Neural-network predictions for possibly hypothetical materials (not simulated directly).

We ran ML-hybrid DFT (HSE06) on a Si vacancy defect (Vac_Si) in MgSiO3 (space group R-3) (remark: further charges may be stable) and found that its acceptor ionization energy (0/-1) is 2.43 eV.